Machine-learning estimates, not calculations

ML-r2SCAN+rVV10 predicts that Ta2Se(001)/molybdenum diboride (01-12) has a work of separation of 1.17 J/m².